formula, functional, remark, ideal work of separation (W_sep) [J/m^2]
orthorhombic Nb₅B₆(010) on cubic Cu₂O(110), ML-r2SCAN+rVV10, this method failed a lab check, 4.02
monoclinic GdTaO₄(010) on rhombohedral Sb₂Te₂Se(0001), ML-r2SCAN+rVV10, this method failed a lab check, 0.31